1. C2/c Bi2Se3O10(11-1) on Fm-3m PbS(110): ML-r²SCAN+rVV10 with HSE06 band edges valence offset (film less substrate) -3.2 eV
2. amorphous Zr68W27In5 oxide: ML-r²SCAN+rVV10 (remark: a learned potential made the glass) density 5.9 g/cm³
3. Mg2GaGe (Amm2): ML-r²SCAN, quasi-harmonic to first order mean linear thermal expansion at 300 K by r2SCAN 19 10⁻⁶/K
4. ZrGe8Si3S24 (C2): ML-HSE06 estimated band gap 2.9 eV